CoB(001) contact on Ba3TiS5(001); ML-r2SCAN+rVV10 with HSE06 band edges (remark: this method failed a lab check); φBn 0.85 eV